# Output of a DFT surrogate for materials that may not exist (not simulated directly)

ML-DFT (r2SCAN) predicts that rhombohedral RuZnNi$_{2}$O$_{6}$ [R3] has a volume dependence of the magnetic moment, ∂ln m/∂ln V of 0.32.
ML-DFT (r2SCAN) predicts that tetragonal Rh$_{11}$Fe$_{6}$Al$_{2}$Zr$_{2}$ [P4/nmm] has a volume dependence of the magnetic moment, ∂ln m/∂ln V of 0.40.
ML-r2SCAN+U gives monoclinic VNbSrO$_{5}$ [C2/c] a volume dependence of the magnetic moment, ∂ln m/∂ln V of 0.17.
ML-DFT (r2SCAN) gives cubic Cu$_{3}$Ag$_{4}$PbF$_{12}$ [Im-3] a volume dependence of the magnetic moment, ∂ln m/∂ln V of 0.05.
ML-r2SCAN+U gives triclinic MoVSrO$_{6}$ [P1] a volume dependence of the magnetic moment, ∂ln m/∂ln V of 0.17.
ML-DFT (r2SCAN) gives tetragonal Y$_{2}$Mo$_{2}$Gd [I4/mmm] a volume dependence of the magnetic moment, ∂ln m/∂ln V of 0.22.
ML-DFT (r2SCAN) predicts that tetragonal Pt$_{2}$CrV [P4/mmm] has a volume dependence of the magnetic moment, ∂ln m/∂ln V of 1.63.
ML-r2SCAN+rVV10 gives tetragonal SnMnCdCuSe$_{4}$ [I-4] a volume dependence of the magnetic moment, ∂ln m/∂ln V of 0.27.
ML-DFT (r2SCAN) predicts that monoclinic V$_{3}$TiZr$_{8}$B$_{24}$ [C2] has a volume dependence of the magnetic moment, ∂ln m/∂ln V of 7.07.
ML-r2SCAN+U gives Ca2Ni(SO3)2N2 [P21/c] a volume dependence of the magnetic moment, ∂ln m/∂ln V of 0.03.
ML-DFT (r2SCAN) predicts that rhombohedral OsCr$_{3}$LiO$_{6}$ [R-3c] has a volume dependence of the magnetic moment, ∂ln m/∂ln V of 0.41.
ML-DFT (r2SCAN) gives orthorhombic FeV$_{4}$B$_{2}$P$_{2}$ [Cmce] a volume dependence of the magnetic moment, ∂ln m/∂ln V of 3.53.
ML-DFT (r2SCAN) predicts that tetragonal Al$_{4}$Ru$_{5}$Zr [P4/mmm] has a volume dependence of the magnetic moment, ∂ln m/∂ln V of 7.26.
ML-DFT (r2SCAN) predicts that monoclinic Co$_{2}$NiS$_{4}$ [C2/m] has a volume dependence of the magnetic moment, ∂ln m/∂ln V of 2.92.
ML-DFT (r2SCAN) gives tetragonal Ir$_{2}$Tb$_{4}$C$_{3}$ [I4mm] (remark: 4f moments left out) a volume dependence of the magnetic moment, ∂ln m/∂ln V of 2.32.
ML-DFT (r2SCAN) gives orthorhombic IrNb$_{2}$Zn$_{8}$ [F222] a volume dependence of the magnetic moment, ∂ln m/∂ln V of 3.66.
ML-DFT (r2SCAN) predicts that orthorhombic Mn$_{2}$GeTe$_{3}$W$_{3}$O$_{18}$ [Cmmm] has a volume dependence of the magnetic moment, ∂ln m/∂ln V of 0.12.
ML-r2SCAN+rVV10 gives monoclinic Zr$_{2}$Ag$_{2}$MnS$_{6}$ [C2/m] a volume dependence of the magnetic moment, ∂ln m/∂ln V of 0.05.
ML-r2SCAN+U gives monoclinic PtNiY$_{2}$O$_{6}$ [P2$_{1}$/c] a volume dependence of the magnetic moment, ∂ln m/∂ln V of 0.07.
ML-DFT (r2SCAN) predicts that Cr2FeCoC [P2] has a volume dependence of the magnetic moment, ∂ln m/∂ln V of 1.91.
ML-r2SCAN+rVV10 predicts that cubic Cr$_{2}$PbTe$_{4}$ [Fd-3m] has a volume dependence of the magnetic moment, ∂ln m/∂ln V of 0.53.
ML-DFT (r2SCAN) gives AgFeTiS4 [Ima2] a volume dependence of the magnetic moment, ∂ln m/∂ln V of 0.49.
ML-r2SCAN+U gives monoclinic MnK$_{3}$O$_{3}$ [C2/m] a volume dependence of the magnetic moment, ∂ln m/∂ln V of 0.12.
ML-DFT (r2SCAN) gives orthorhombic LaNi$_{5}$ [Amm2] a volume dependence of the magnetic moment, ∂ln m/∂ln V of 1.55.
ML-DFT (r2SCAN) predicts that tetragonal Co$_{6}$Cd$_{4}$Ti$_{9}$Ta$_{2}$Mg$_{3}$ [P4/mmm] has a volume dependence of the magnetic moment, ∂ln m/∂ln V of 3.22.
ML-DFT (r2SCAN) gives tetragonal Pt$_{9}$V$_{2}$Ti [P4/mmm] a volume dependence of the magnetic moment, ∂ln m/∂ln V of 1.10.
ML-DFT (r2SCAN) gives rhombohedral Al$_{4}$Ni$_{2}$CoCa [R-3m] a volume dependence of the magnetic moment, ∂ln m/∂ln V of 1.82.
ML-r2SCAN+U predicts that monoclinic CuK$_{2}$P$_{4}$O$_{12}$ [Cc] has a volume dependence of the magnetic moment, ∂ln m/∂ln V of 0.01.
ML-DFT (r2SCAN) predicts that YCr4C4 [I4/m] has a volume dependence of the magnetic moment, ∂ln m/∂ln V of 3.10.
ML-DFT (r2SCAN) predicts that hexagonal Mn$_{3}$CoLa$_{3}$Si$_{2}$ [P-62m] has a volume dependence of the magnetic moment, ∂ln m/∂ln V of 0.58.
ML-r2SCAN+rVV10 predicts that triclinic CoSi$_{6}$N$_{4}$H$_{8}$Cl$_{4}$ [P-1] has a volume dependence of the magnetic moment, ∂ln m/∂ln V of -0.03.
ML-DFT (r2SCAN) gives hexagonal AlInPd$_{2}$Ir$_{2}$ [P-6m2] a volume dependence of the magnetic moment, ∂ln m/∂ln V of 4.08.